## Mg3WO6 [P21/c]
ML-r²SCAN+SOC results
energy separation of the spin-split valence bands: 0.00 meV

## FeW(SeO4)2 [R-3, no. 148]
ML-r²SCAN+U results
magnetic transition temperature from mean-field theory (MFT): 9.8 K